Values estimated by a neural network for possibly hypothetical materials:

ML-HSE06 hybrid DFT gives the SrYBiTe4(001) surface (space group #10) (from the bulk band edges) an ionization energy of 4.14 eV.

ML-r2SCAN meta-GGA predicts that the (010) surface of SrNb8O14 (space group Pbam) (from the bulk band edges) has an ionization energy of 6.01 eV.

ML-r2SCAN+U predicts that the (010) surface of Zn3P2O7 (space group Cmc21) (from the bulk band edges) has an ionization energy of 7.21 eV.

ML-HSE06 hybrid DFT gives the Zn2Ge2Sb3P(210) surface (space group #5) (from the bulk band edges) an ionization energy of 4.76 eV.

ML-r2SCAN+rVV10 predicts that the AsHS2(111) surface (space group #33) (from the bulk band edges) has an ionization energy of 5.96 eV.

ML-HSE06 hybrid DFT predicts that the (10-1) surface of Tl2Cu2U3S8 (space group C2/m) (from the bulk band edges) has an ionization energy of 5.56 eV.

ML-HSE06 hybrid DFT gives the Cs2TiF6(111) surface (space group #225) (from the bulk band edges) an ionization energy of 9.49 eV.

ML-HSE06 hybrid DFT gives the LuZr2Sc3Ta2N10(101) surface (space group #6) (from the bulk band edges) an ionization energy of 4.73 eV.

ML-r2SCAN+rVV10 predicts that the (001) surface of Ca4MgSn3O10 (space group P21) (from the bulk band edges) has an ionization energy of 4.22 eV.

ML-r2SCAN meta-GGA gives the (031) surface of RbNa3Ca4Sb4 (space group Amm2) (from the bulk band edges) an ionization energy of 3.24 eV.

ML-r2SCAN meta-GGA predicts that the K2PbCdO4(111) surface (space group #139) (from the bulk band edges) has an ionization energy of 4.29 eV.

ML-HSE06 hybrid DFT gives the (120) surface of CaAl2F8 (space group P21/m) (from the bulk band edges) an ionization energy of 11.20 eV.